Approximate values from a learned model for known or invented materials.

With ML-DFT (r2SCAN), we obtain for Ge/Zn site exchange in chalcopyrite zinc germanium nitride (charge: 0) an energy to exchange two nearby atoms of 1.9 eV.
Calculations on Sc/C site exchange in monoclinic Sc6CP2 (C2/m) (charge: 0) with ML-DFT (r2SCAN) yield an energy to exchange two nearby atoms of 6.0 eV.
Calculations on Ru and B on each other's sites in BaRuIrB2 (I-4m2) (charge: 0) with ML-DFT (r2SCAN) yield an energy to exchange two nearby atoms of 3.2 eV.
Calculations on Bi/C site exchange in orthorhombic CBi2 (Fmmm) (charge: 0) with ML-DFT (r2SCAN) yield an energy to exchange two nearby atoms of 3.7 eV.
Calculations on Au and Zn on each other's sites in LaAuZn (P63mc) (charge: 0) with ML-DFT (r2SCAN) yield an energy to exchange two nearby atoms of 0.3 eV.
With ML-DFT (r2SCAN), we obtain for Cs/Nb site exchange in orthorhombic CsNbP2O8 (Imm2) (charge: 0) an energy to exchange two nearby atoms of 5.6 eV.
Calculations on As and Pt on each other's sites in Bi3As8Pt21 (P-31m) (charge: 0) with ML-DFT (r2SCAN) yield an energy to exchange two nearby atoms of 1.7 eV.
With ML-DFT (r2SCAN), we obtain for Sb/Pd site exchange in orthorhombic PdRhSb4 (Cmcm) (charge: 0) an energy to exchange two nearby atoms of 2.1 eV.
Calculations on Ga/Zr site exchange in tetragonal Ga8Fe4Zr (I4/mmm) (charge: 0) with ML-DFT (r2SCAN) yield an energy to exchange two nearby atoms of 1.6 eV.
Calculations on B and P on each other's sites in BP (Pa-3) (charge: 0) with ML-r²SCAN+rVV10 yield an energy to exchange two nearby atoms of 2.8 eV.
Calculations on Ag/Ge site exchange in orthorhombic AgBa2Ge3 (Fmmm) (charge: 0) with ML-DFT (r2SCAN) yield an energy to exchange two nearby atoms of 0.7 eV.
With ML-DFT (r2SCAN), we obtain for Sr/Ta site exchange in trigonal Ta4Sr5O15 (P-3m1) (charge: 0) an energy to exchange two nearby atoms of 4.1 eV.
Calculations on Ge and Si on each other's sites in Si3GeTe4 (R3m) (charge: 0) with ML-r²SCAN+rVV10 yield an energy to exchange two nearby atoms of -0.2 eV.
With ML-r²SCAN+rVV10, we obtain for Ga and Te on each other's sites in GaTe (Fm-3m) (charge: 0) an energy to exchange two nearby atoms of 1.2 eV.
With ML-DFT (r2SCAN), we obtain for Fe/Al site exchange in cubic Al9Fe7 (Pm-3m) (charge: 0) an energy to exchange two nearby atoms of 0.7 eV.
Calculations on Sc/C site exchange in tetragonal CSc4Al5 (P4/mmm) (charge: 0) with ML-DFT (r2SCAN) yield an energy to exchange two nearby atoms of 4.8 eV.
Calculations on La and Ga on each other's sites in Ga7LaO12 (P-1) (charge: 0) with ML-DFT (r2SCAN) yield an energy to exchange two nearby atoms of 3.0 eV.
Calculations on In/Mo site exchange in tetragonal InMo3 (I-4) (charge: 0) with ML-DFT (r2SCAN) yield an energy to exchange two nearby atoms of 1.8 eV.
With ML-DFT (r2SCAN), we obtain for O/V site exchange in cubic silver orthovanadate (P2_13) (charge: 0) an energy to exchange two nearby atoms of 7.3 eV.
Calculations on Ti/Ca site exchange in rhombohedral calcium titanate (R-3c) (charge: 0) with ML-DFT (r2SCAN) yield an energy to exchange two nearby atoms of 3.6 eV.
With ML-r²SCAN+U, we obtain for Ba/Co site exchange in rhombohedral CoBa2B6O12 (R-3) (charge: 0) an energy to exchange two nearby atoms of 3.2 eV.
With ML-DFT (r2SCAN), we obtain for Sm/W site exchange in orthorhombic WSm2N4 (Fddd) (charge: 0) an energy to exchange two nearby atoms of 5.0 eV.
With ML-DFT (r2SCAN), we obtain for Li/Sr site exchange in monoclinic PuSr3LiO6 (C2/c) (charge: 0) an energy to exchange two nearby atoms of 1.7 eV.
Calculations on Sr/Ge site exchange in orthorhombic distrontium germanide (Pnma) (charge: 0) with ML-DFT (r2SCAN) yield an energy to exchange two nearby atoms of 4.6 eV.